Estimates, from a fitted model

# ML-estimated formation enthalpy [eV/atom]
Cr4N = -0.22
FeTe6O13 = -1.17
HfCuO3 = -2.59
CeSi3 = -0.54
Zr6O5 = -2.74
LaS0.95Se0.05I (Pnma) = -2.20
RbTa2GaBHO9 = -2.61
K4NCl (R-3m) = -0.78
YGe2 = -0.66
HO2Yb = -2.79
K2TiS3 (Cmcm) = -1.55
Na3PS3 = -1.08
NiC3 = 0.36
LiH2OF = -1.90
SrSb6 = -0.31
FeH3 = 0.08
Rb2PdF4 = -2.42
Li3Pt = -0.41
DyB3Br12 = -1.03
AgHBr2 = -0.45
LaIn2 (Imma) = -0.58
Rb2RuI6 (Fm-3m) = -0.84
ZnCl = -1.16
SrLu2O4 = -3.66
K3Ag2 (R-3) = 0.00
La2SeF4 = -3.96
CuSeO4 = -0.82
Ag3GaS3 = -0.40
Ta3Ni2 = -0.22
FeH2Ru6W3O20 = -1.49
K2LaPrF8 = -4.00
K2CS3 = -0.84